Properties predicted by machine learning for materials that may not exist (not simulated directly).

ML-r2SCAN+rVV10 predicts that K2 S4 Zn3 in P-4m2 has a shear modulus μ of 24 GPa.